| compound | symmetry | system | method | remark | result |
|---|---|---|---|---|---|
| Zr21V6Cu3NiO36 | P-42m | - | ML-r2SCAN+U | - | atomic volume 12.3 Å^3/atom |
| Ba$_2$(SiP$_2$)F$_2$ | P$\bar{3}$m1, #164 | - | ML-DFT (r2SCAN) | - | predicted derivative of the smallest direct gap with respect to ln V 0.21 eV |
| ScFe2GaN | Cmcm | - | ML-DFT (r2SCAN) | - | electronic DOS g(E$_F$) 0.360 per eV per atom |
| CoPd$_8$Ga$_2$ | C2/m, #12 | - | ML-DFT (r2SCAN) | - | product of resistivity and mean free path 16.3 ×10⁻¹⁶ Ω m² |
| Ni$_3$SnSb | P$\bar{6}$m2, #187 | - | ML-DFT (r2SCAN) | - | optical absorption per unit volume of a small spherical particle in water between 400 and 700 nm 18.6 μm²/μm³ |
| Na$_2$SbAsTe$_4$ | P2/m, #10 | - | ML-r2SCAN+rVV10 | - | atomic volume 29.4 Å^3/atom |
| Na$_6$CuIn$_7$Se$_{14}$ | R3, #146 | Cl-on-Se substitution, Δμ at the growth limit of lowest defect ΔH$_f$ | ML-r2SCAN with HSE06 band edges | further charges may be stable | formation energy in the -1 charge state with the Fermi level at the valence band maximum 2.79 eV |
| Hf4Co3Rh | R-3m | - | ML-DFT (r2SCAN) | - | ħω_p (max) 4.00 eV |